Calculated results with some random noise added

Within approximate HSE06, a defect pair of the N interstitial and Sn at the Hf position in m-HfO2 (remark: N_i can rearrange into a lower defect) is found to have a binding energy (positive if they attract) (Sn_Hf(0) + N_i(+2) → Sn_Hf–N_i(+2)) of 0.32 eV.
Within approximate r2SCAN, Cl migration by the interstitial mechanism in Y3Al5O12 (Ia-3d) (garnet, charge -1) (remark: In r2SCAN a form with the displaced host atom further from the guest, or the host further rearranged, lies up to 0.7 eV below the lowest compact form) is found to have a migration barrier (along [1 -1 1]) of 0.95 eV.
Within approximate r2SCAN, diffusion of interstitial W in rutile GeO2 (P42/mnm) (3+ charge state, unpaired electrons: 1) is found to have a migration barrier (along [0 0 1]) of 2.15 eV.
Be on Si's site next to P on Si's site in 4H-SiC (P63mc) was studied in approximate HSE06, where its transition level above valence band (0/-1) equals 0.75 eV.
Within approximate HSE06, a defect pair of P at the N position and F at the N position in GaN is found to have a binding energy (positive if they attract) (F_N(0) + P_N(0) → F_N–P_N(0)) of 1.07 eV.
Within approximate r2SCAN, vanadium migration by the interstitial mechanism in Ga2O3 (C2/m) (β-phase, charge +3, unpaired electrons: 2) (remark: In r2SCAN a form with the displaced host atom further from the guest, or the host further rearranged, lies up to 0.2 eV below the lowest compact form) is found to have a migration barrier (along [0 0 1]) of 0.38 eV.
A defect pair of the H interstitial and a vacant B site in cubic BN was studied in approximate HSE06, where its binding energy (positive if they attract) (Fermi level at the valence band's top) equals 3.2 eV.
Within approximate HSE06, a defect pair of Y at the Zr position and Ti at the Hf position in ordered Hf0.5Zr0.5O2 (Pc) (ordered alloy) is found to have a transition level above valence band (0/-1) of 0.52 eV.
Vacancy-mediated Sb diffusion on the C sublattice in diamond-cubic C (Fd-3m) (1- charge state) was studied in approximate r2SCAN (remark: r2SCAN's barrier changed by -0.91 eV from the smaller supercell to the larger, so it may not be converged in the cell's size), where its migration barrier (in all three dimensions) equals 9.85 eV.
A defect pair of a vacant O site and Cl at the O position in corundum (Al2O3) was studied in approximate HSE06, where its transition level above valence band (+2/+1) equals 3.83 eV.
A defect pair of a native Si interstitial and a Bi substitutional in Si was studied in approximate HSE06, where its binding energy (positive if they attract) (Bi_Si(+1) + Si_i(-1) → Bi_Si–Si_i(0)) equals 0.76 eV.
Vacancy-mediated Zn diffusion on the Be sublattice in wurtzite BeO (P63mc) (2- charge state) was studied in approximate r2SCAN, where its migration barrier (within the (0 0 1) plane) equals 1.69 eV.
Within approximate r2SCAN, diffusion of interstitial H in orthorhombic Si2N2O (Cmc21) (1- charge state) is found to have a migration barrier (along [0 1 0]) of 1.24 eV.
Within approximate HSE06, Al on Ge's site next to a vacancy of Ge in diamond-cubic Ge (Fd-3m) (remark: Al_Ge–v_Ge(-2) may not be converged) is found to have a binding energy (positive if they attract) (Fermi level at mid-gap) of 0.64 eV.
A defect pair of N at the O position and Ca at the La position in rhombohedral LaAlO3 was studied in approximate HSE06 (remark: the host may rearrange around Ca_La–N_O(+1); the host may rearrange around N_O(+2)), where its binding energy (positive if they attract) (Ca_La(-1) + N_O(+2) → Ca_La–N_O(+1)) equals 1.05 eV.
Within approximate HSE06, In on Sn's site next to a vacancy of O in rutile SnO2 (P42/mnm) (remark: at or just beyond a band edge in HSE06) is found to have a transition level above valence band (+1/-1) of 2.46 eV.
A defect pair of a vacant Mo site and O at the S position in molybdenite (MoS2) (P63/mmc) was studied in approximate HSE06, where its transition level above valence band (0/-1) equals 0.2 eV.
Within approximate HSE06, a defect pair of the H interstitial and F at the O position in cubic Y2O3 is found to have a transition level above valence band (0/-1) of 5.74 eV.
Within approximate HSE06, a defect pair of As at the Si position and Al at the Si position in α-quartz SiO2 is found to have a transition level above valence band (0/-2) of 5.74 eV.
Within approximate HSE06, B on Mg's site next to Na on Mg's site in MgO (Fm-3m) is found to have a binding energy (positive if they attract) (B_Mg(-1) + Na_Mg(-1) → B_Mg–Na_Mg(-2)) of 0.23 eV.
Within approximate r2SCAN, diffusion of interstitial Ta in anatase TiO2 (I41/amd) (5+ charge state) (remark: In r2SCAN a form with the displaced host atom further from the guest, or the host further rearranged, lies up to 0.3 eV below the lowest compact form) is found to have a migration barrier (in all three dimensions) of 2.39 eV.
A defect pair of Y at the La position and Hf at the La position in hexagonal La2O3 (P-3m1) was studied in approximate HSE06, where its transition level above valence band (0/-1) equals 5.36 eV.
Within approximate HSE06, a defect pair of Mg at the Sc position and F at the O position in cubic Sc2O3 (Ia-3) (remark: a level of F_O–Mg_Sc(-2) may be missing) is found to have a transition level above valence band (0/-2) of 5.64 eV.
Mg on In's site next to Mg on In's site in zinc-blende InP (F-43m) was studied in approximate HSE06, where its binding energy (positive if they attract) (Fermi level at the conduction band's bottom) equals -0.35 eV.
A defect pair of a vacant Ga site and Se at the As position in GaAs was studied in approximate HSE06 (remark: v_Ga can rearrange into a lower defect), where its binding energy (positive if they attract) (Se_As(+1) + v_Ga(-3) → Se_As–v_Ga(-2)) equals 1.34 eV.
Within approximate HSE06, Hf on Si's site next to Si on N's site in beta-Si3N4 (P63/m) (remark: Hf_Si–Si_N(+4) may not be converged) is found to have a binding energy (positive if they attract) (Hf_Si(0) + Si_N(+2) + 2 h⁺ → Hf_Si–Si_N(+4)) of 3.68 eV.
Diffusion of interstitial Al in bixbyite In2O3 (Ia-3) (3+ charge state) was studied in approximate HSE06, where its migration barrier (in all three dimensions) equals 2.32 eV.
Diffusion of interstitial Sb in cuprite Cu2O (Pn-3m) (1+ charge state) was studied in approximate HSE06 (remark: The lowest form's or the saddle's largest moves, in the smaller cell and then in HSE06, add up to over 0.8 Å, so HSE06's value is less sure; In HSE06, in the smaller cell, the end of a hop relaxed to below the form that HSE06's barrier counts from, so that barrier may be too low by about 0.2 eV), where its migration barrier (in all three dimensions) equals 0.48 eV.
Within approximate HSE06, a defect pair of C at the As position and Be at the B position in cubic BAs (F-43m) (remark: Be_B–C_As(0) may not be converged) is found to have a transition level above valence band (0/-1) of 0.59 eV.
Within approximate HSE06, a defect pair of N at the O position and Cl at the O position in monoclinic ZrO2 (P21/c) (remark: Cl_O–N_O(+5) may not be converged) is found to have a binding energy (positive if they attract) (Cl_O(+1) + N_O(+4) → Cl_O–N_O(+5)) of 0.21 eV.
In on Sn's site next to N on O's site in α-SnO (P4/nmm) was studied in approximate HSE06, where its transition level above valence band (0/-1) equals -0.35 eV.